Formula	Space group	System	Theory	Remark	Result
Mo₃Si (110) [Pm3̄n]/CuI (112̄0) [P6₃mc]	-	-	ML-r²SCAN+rVV10 with HSE06 band edges	this method failed a lab check	Ec − EF at the interface 1.6 eV
Al₉Cu₆Sn	P4mm	Cu vacancy migration, path: the easiest	ML-r²SCAN on a learned potential's paths	-	migration energy 1.2 eV
Pd₆Ge₂P (112̄0) surface	P6̄2m	-	ML-DFT (r2SCAN)	-	vacuum work function 4.7 eV
amorphous Al₀.₇Zr₀.₃ON₀.₄₃/Ge₇Sn gate stack	-	-	ML-r²SCAN with hybrid band edges	a learned potential made the glass; this method failed a lab check	CBM of Al₀.₇Zr₀.₃O₁N₀.₄₃ relative to Ge₇Sn 2.5 eV